Calculated results with some random noise added

zinc-blende CdTe, 1NN complex of As substituting for Te with substitutional Ga on the Cd site by approximate HSE06 -> binding energy (positive if they attract) (As_Te(-1) + Ga_Cd(+1) → As_Te–Ga_Cd(0)) 0.56 eV
alpha-Al2O3 (R-3c), Si in place of one Al atom paired with interstitial H by approximate HSE06 -> binding energy (positive if they attract) (Fermi level at mid-gap) -0.42 eV
beta-Si3N4 (P63/m), nearest-neighbour pair of P at a site normally held by Si and the B-on-Si substitution by approximate HSE06 -> fixed-charge binding energy for B_Si(0) + P_Si(+1) → B_Si–P_Si(+1) 0.61 eV
rhombohedral LaAlO3, first-neighbour pair formed by Ca on the La sublattice and N at a site normally held by O by approximate HSE06 (remark: the host may rearrange around Ca_La–N_O(+1); the host may rearrange around N_O(+2)) -> charge-conserving binding energy for Ca_La(-1) + N_O(+2) → Ca_La–N_O(+1) 0.51 eV
4H-SiC, nearest-neighbour pair of the C vacancy and F substituting for C by approximate HSE06 -> pair binding energy (F_C(+1) + v_C(-1) → F_C–v_C(0)) 2.2 eV
bixbyite In2O3, V_O vacancy next to a H_i interstitial by approximate HSE06 -> energy lowering upon pairing, v_O(+2) + H_i(+1) → v_O–H_i(+3) -0.85 eV
cubic Y2O3 (Ia-3), Hf on Y's site next to Si on Y's site by approximate HSE06 -> binding energy of the pair in charge state -2 0.94 eV
hexagonal GaN, Mg_Ga substitution paired with Mg substituting for Ga by approximate HSE06 -> binding energy of the pair in charge state -1 0.24 eV